Neural-network predictions for known or invented materials (not first-principles results).

When a triclinic HfZrO4(001) [baddeleyite (001)]/SiB3(110) junction is calculated with ML-r2SCAN+rVV10 with HSE06 band edges, the valence-band edge of HfZrO4 above that of SiB3 is -3.26 eV.

We ran ML-DFT (r2SCAN) on the (100) surface of Y2WO6 (P42/mnm) (from the bulk band edges) and found that its ionisation energy is 7.62 eV.

When NiMoO4 (nickel molybdate) (C2/c) is calculated with ML-r2SCAN+U, the shear modulus μ is 44.8 GPa.

When the (201) surface of GaCr2V3O12 (C2) is calculated with ML-DFT (r2SCAN), the surface formation energy is 0.80 J m-2.

We ran ML-r2SCAN+rVV10 with HSE06 band edges on In on the Ga site (In_Ga) in CaGaInTe4 (P4/nbm) (defect formation energy minimized over growth conditions) (remark: further charges may be stable) and found that its defect formation enthalpy with the Fermi energy at midgap is 0.07 eV.

When MgHgTe2 (C2/c) is calculated with ML-r2SCAN+rVV10 (remark: without LO-TO splitting), the maximum zone-center phonon frequency (no LO-TO splitting) is 257 cm⁻¹.

We ran ML-r2SCAN with HSE06's shift on non-crystalline 74ZrO2-26TiO2 (mol%) (remark: a learned potential made the glass; this method failed a lab check) and found that its predicted optical band gap (Tauc) is 4.38 eV.

We ran ML-r2SCAN+rVV10 with HSE06 band edges on Lu vacancy in Lu3InCu6S6O3 (Cmc21) (in the growth that favours it most) (remark: further charges may be stable) and found that its defect formation enthalpy with the Fermi energy at midgap is 1.42 eV.